Within ML-r2SCAN meta-GGA, MgTi63 (Fmm2) is found to have an enthalpy of formation of 0.04 eV per atom.
Within ML-HSEsol, rhombohedral Cu3VTe3S (R3m) is found to have an enthalpy of formation of -0.42 eV per atom.